# Neural-network predictions for materials that may not exist (not calculations)

Ni(111) deposited on diamond-type C(110)
functional: ML-r²SCAN+rVV10 with HSE06 band edges
ΦBn: 4.15 eV

InP(001)/TiB2 interface
functional: ML-r2SCAN
interfacial energy γ: 1.88 J m-2

Rh3AgAl6Y8Sr [Pc, No. 7]
functional: ML-r2SCAN
formation energy: -0.60 eV atom⁻¹

NaTe2AsS4 [C2], (201) surface
functional: ML-r²SCAN+rVV10
ionization energy: 5.51 eV

hexagonal BaNiO3(10-10)/trigonal Mg3Sb2(10-11) heterointerface
functional: ML-r²SCAN+rVV10 with HSE06 band edges
VBO (BaNiO3 − Mg3Sb2): -3.01 eV

MnGa2O4 [Imma]
functional: ML-r²SCAN+U+rVV10
predicted bandgap: 0.52 eV

Cu2Pd2La3Ge4 [Immm, No. 71]
functional: ML-r2SCAN
G-modulus: 43.4 GPa

a-SiO2 with an Ag3Cr metal gate
functional: ML-r2SCAN
remark: a learned potential made the glass; this method failed a lab check
effective work function: 4.00 eV